# Properties predicted by machine learning for real and hypothetical materials (not first-principles results)

[ML-r2SCAN+rVV10] C8H6AgNO2 [P21/c] (remark: without LO-TO splitting): highest zone-center phonon frequency = 3350 cm-1
[ML-HSE06 + spin-orbit coupling] Al0.1875Ga0.8125As0.75P0.25/Si1−xGex (x = 0.5625) heterojunction (substrate: InP(001)) (remark: this method failed a lab check): electron barrier from the first layer into the second = -0.36 eV